Q: What does ML-r²SCAN+rVV10 shifted to the HSE06 gap give for triclinic Zn12GaCu3Au4S5O15 (P1)?
A: The predicted absorption onset energy minus bandgap is 0.155 eV.

Task: estimate the ML-r²SCAN+rVV10 shifted to the HSE06 gap result for tetragonal Zn2AsAt (I-42d).
Answer: predicted absorption onset energy minus bandgap 0.070 eV

Task: estimate the ML-r²SCAN+U shifted to the HSE06 gap result for monoclinic NiSe2S2O3 (P2/c).
Answer: predicted absorption onset energy minus bandgap 0.154 eV

Q: What does ML-r²SCAN+rVV10 shifted to the HSE06 gap give for cubic Cu(N2)(PF6) (P2_13)?
A: The predicted absorption onset energy minus bandgap is 0.023 eV.

Q: What does ML-r²SCAN shifted to the HSE06 gap give for orthorhombic Cr3Ga4Se3O24 (Pbcn)?
A: The predicted absorption onset energy minus bandgap is 0.093 eV.

Q: What does ML-r²SCAN+U shifted to the HSE06 gap give for triclinic VAs2O7 (P-1)?
A: The predicted absorption onset energy minus bandgap is 0.104 eV.

Q: What does ML-r²SCAN+rVV10 shifted to the HSE06 gap give for orthorhombic B4H7GaO8 (Ibam)?
A: The predicted absorption onset energy minus bandgap is 0.414 eV.

Q: What does ML-r²SCAN+U shifted to the HSE06 gap give for orthorhombic BiAl2SbO8 (Cmmm)?
A: The predicted absorption onset energy minus bandgap is 0.641 eV.

Q: What does ML-r²SCAN+rVV10 shifted to the HSE06 gap give for Cs3Al6Tl3Te3As10 (P-1)?
A: The predicted absorption onset energy minus bandgap is 0.232 eV.

Task: estimate the ML-r²SCAN shifted to the HSE06 gap result for monoclinic CuSbS2 (Cc).
Answer: predicted absorption onset energy minus bandgap 0.147 eV

Task: estimate the ML-r²SCAN shifted to the HSE06 gap result for monoclinic ZrP4Se9S3 (Cc).
Answer: predicted absorption onset energy minus bandgap 0.105 eV

Task: estimate the ML-r²SCAN+rVV10 shifted to the HSE06 gap result for triclinic C6H14ClGdSr10O7 (P-1).
Answer: predicted absorption onset energy minus bandgap 0.131 eV